These calculated values have been blurred a little, so none is exact.

In the case of Mg in Cu at 400 K, the segregation energy at the deepest site from approximate r²SCAN is -0.6 eV.
Note on the Pt host with Sc solute at T = 500 K: segregation energy at the deepest site with approximate r²SCAN is about -0.3 eV.
Using approximate r²SCAN, we find that the segregation energy at the deepest site for the Ir host with Be solute at T = 900 K is about -1.13 eV.
As for the Ni host with Si solute at T = 750 K, the segregation energy at the deepest site with approximate r²SCAN comes out at about -0.10 eV.
In the approximate r²SCAN description of Bi in Mo at 450 K, the segregation energy at the deepest site is -1.98 eV.
The segregation energy at the deepest site for Ru in Rh at 550 K, according to approximate r²SCAN, is -0.34 eV.
If approximate r²SCAN is used for the Mo host with Cl solute at T = 500 K, the resulting segregation energy at the deepest site is -3.26 eV.
The approximate r²SCAN value of the segregation energy at the deepest site for the W host with Zr solute at T = 650 K is -1.24 eV.
